Neural-network predictions for possibly hypothetical materials (not simulated directly).

When YZnAsS (R$\bar{3}$m) is calculated with ML-r2SCAN and r2SCAN+rVV10, the electronic permittivity is 8.8.